TaPd2 in contact with ZnO(10-10) | ML-r2SCAN with HSE06 band edges (remark: this method failed a lab check) | electron barrier: -0.2 eV
NbAu2 on 4H-SiC(000-1) | ML-r2SCAN with HSE06 band edges (remark: this method failed a lab check) | electron barrier: 1.5 eV
CoIn2 in contact with ZnO(0001) | ML-r2SCAN with HSE06 band edges (remark: this method failed a lab check) | electron barrier: -0.3 eV
Sc5Sn3 in contact with Si(111), with interfacial In | ML-r2SCAN with HSE06 band edges (remark: this method failed a lab check) | electron barrier: 0.3 eV
ZrAl3 in contact with InGaP2(001) | ML-r2SCAN with HSE06 band edges (remark: this method failed a lab check) | electron barrier: 0.7 eV
ZrCu5 on 6H-SiC(000-1) | ML-r2SCAN with HSE06 band edges (remark: this method failed a lab check) | electron barrier: 1.5 eV
ErZn12 in contact with 4H-SiC(000-1) | ML-r2SCAN with HSE06 band edges (remark: this method failed a lab check; 4f levels left out) | electron barrier: 2.6 eV
LaZn5 in contact with ZnO(10-10) | ML-r2SCAN with HSE06 band edges (remark: this method failed a lab check) | electron barrier: -0.4 eV
OsB2 on AlGaAs2(001) | ML-r2SCAN with HSE06 band edges (remark: this method failed a lab check) | electron barrier: 0.8 eV
ZrNi in contact with c-BN(110) | ML-r2SCAN with HSE06 band edges (remark: this method failed a lab check) | electron barrier: 3.1 eV
Rh2Si on CdZnTe2(110) | ML-r2SCAN with HSE06 band edges (remark: this method failed a lab check) | electron barrier: 0.6 eV
Hf5Sn3 in contact with AlGaN2(10-10) | ML-r2SCAN with HSE06 band edges (remark: this method failed a lab check) | electron barrier: 1.4 eV
ScGa in contact with BAs(110) | ML-r2SCAN with HSE06 band edges (remark: this method failed a lab check) | electron barrier: 1.4 eV
LaRh2 on β-Ga2O3(100) | ML-r2SCAN with HSE06 band edges (remark: this method failed a lab check) | electron barrier: 0.2 eV
YSb in contact with Si(111) | ML-r2SCAN with HSE06 band edges (remark: this method failed a lab check) | electron barrier: 0.4 eV
YRh5 in contact with Si(110), with interfacial Sc | ML-r2SCAN with HSE06 band edges (remark: this method failed a lab check) | electron barrier: 0.5 eV
Pd in contact with AlN(10-10) | ML-r2SCAN with HSE06 band edges (remark: this method failed a lab check) | electron barrier: 3.4 eV
TiC in contact with Ge(111) | ML-r2SCAN with HSE06 band edges (remark: this method failed a lab check) | electron barrier: 0.5 eV
CuSe2 in contact with InAs(110) | ML-r2SCAN with HSE06 band edges (remark: this method failed a lab check) | electron barrier: -0.4 eV
Au3Cu in contact with BeTe(001) | ML-r2SCAN with HSE06 band edges (remark: this method failed a lab check) | electron barrier: 1.9 eV
CaAl2 in contact with Ge(001) | ML-r2SCAN with HSE06 band edges (remark: this method failed a lab check) | electron barrier: 0.3 eV
NbO in contact with β-Ga2O3(100) | ML-r2SCAN with HSE06 band edges (remark: this method failed a lab check) | electron barrier: 0.5 eV
YCu5 on 6H-SiC(000-1) | ML-r2SCAN with HSE06 band edges (remark: this method failed a lab check) | electron barrier: 1.7 eV
LuSi on O-terminated diamond(110) | ML-r2SCAN with HSE06 band edges (remark: this method failed a lab check) | electron barrier: 2.8 eV